{"compound": "Fm-3m GeTe(110) on P-3m1 SrZn2As2(10-11)", "method": "ML-r2SCAN+rVV10 with HSE06 band edges", "valence offset (film less substrate) [eV]": -0.17}
{"compound": "F-43m aluminum phosphide (110)/P-4m2 InGaAs2(100) [zincblende (110)] heterostructure", "method": "ML-r2SCAN+rVV10 with HSE06 band edges", "valence offset (film less substrate) [eV]": -1.16}
{"compound": "R-3m RbTmS2(10-14)/Pm-3m strontium titanate (110) heterostructure", "method": "ML-r2SCAN+rVV10 with HSE06 band edges", "remark": "4f levels left out", "valence offset (film less substrate) [eV]": 2.08}
{"compound": "P6322 BaAl2O4(0001) on I4/mmm BaO2(001), fit 2", "method": "ML-r2SCAN+rVV10 with HSE06 band edges", "valence offset (film less substrate) [eV]": -0.91}